Values estimated by a neural network (not calculations)

α-Tl(0001) on cubic HfO2(111) was studied in ML-r²SCAN+rVV10 with HSE06 band edges (remark: this method failed a lab check), where its Schottky barrier height for holes equals 4.40 eV. tetragonal MoSi2(101) on orthorhombic NaAlF4(010) was studied in ML-r²SCAN+rVV10 with HSE06 band edges (remark: this method failed a lab check), where its Schottky barrier height for holes equals 5.06 eV. tetragonal TiAl3(112) on cubic CaO(100) was studied in ML-r²SCAN+rVV10 with HSE06 band edges (remark: this method failed a lab check), where its Schottky barrier height for holes equals 3.97 eV. Fm-3m NbN(100) on Fmmm Cs2P3(001) was studied in ML-r²SCAN+rVV10 with HSE06 band edges (remark: this method failed a lab check), where its Schottky barrier height for holes equals -0.04 eV. β-Co(100) on orthorhombic MgGeN2(010) was studied in ML-r²SCAN+rVV10 with HSE06 band edges (remark: this method failed a lab check), where its Schottky barrier height for holes equals 2.45 eV. cubic TaN(100) on orthorhombic InPO4(001) was studied in ML-r²SCAN+rVV10 with HSE06 band edges (remark: this method failed a lab check), where its Schottky barrier height for holes equals 3.21 eV. Fm-3m Rh(111) on Fm-3m K2Se(111) was studied in ML-r²SCAN+rVV10 with HSE06 band edges (remark: this method failed a lab check), where its Schottky barrier height for holes equals 2.21 eV. Within ML-r²SCAN+rVV10 with HSE06 band edges, Fd-3m LaRh2(111) on P21/c BaO2H2(10-1), fit 2 (remark: this method failed a lab check) is found to have a Schottky barrier height for holes of 4.76 eV. bct In(101) on loellingite FeAs2(010), fit 4 was studied in ML-r²SCAN+rVV10 with HSE06 band edges (remark: this method failed a lab check), where its Schottky barrier height for holes equals 0.92 eV. Within ML-r²SCAN+rVV10 with HSE06 band edges, Pm-3m TmAu(100) on P4/nbm BaAl2Te4(100) (remark: this method failed a lab check; 4f levels left out) is found to have a Schottky barrier height for holes of 1.74 eV. Pnma Co2Si(101) on P42/nmc HfO2(101) was studied in ML-r²SCAN+rVV10 with HSE06 band edges (remark: this method failed a lab check), where its Schottky barrier height for holes equals 3.89 eV. face-centered cubic Pt(110) on cubic La2O3(110) was studied in ML-r²SCAN+rVV10 with HSE06 band edges (remark: this method failed a lab check), where its Schottky barrier height for holes equals 2.76 eV. B1 LaBi(100) on cubic MgRh2O4(100) was studied in ML-r²SCAN+rVV10 with HSE06 band edges (remark: this method failed a lab check), where its Schottky barrier height for holes equals 1.59 eV. D0a Cu3Al(021) on rhombohedral MgTiO3(0001), fit 2 was studied in ML-r²SCAN+rVV10 with HSE06 band edges (remark: this method failed a lab check), where its Schottky barrier height for holes equals 4.07 eV. hexagonal TaB2(10-11) on orthorhombic Sr2Si(001) was studied in ML-r²SCAN+rVV10 with HSE06 band edges (remark: this method failed a lab check), where its Schottky barrier height for holes equals 0.38 eV. Within ML-r²SCAN+rVV10 with HSE06 band edges, cubic VN(100) on t-ZrO2(101) (remark: this method failed a lab check) is found to have a Schottky barrier height for holes of 4.16 eV.